| crystal | symmetry | theory | remark | result |
|---|---|---|---|---|
| CsNaCa₆Ge₂Sb₂ | P2/m | ML-DFT-r2SCAN | - | incompressibility 23.2 GPa |
| film of R3̄m PtTe(0001) on C2/m CuAl(112̄) | - | ML-r²SCAN+rVV10 | this method failed a lab check | work of interfacial separation 1.24 J/m² |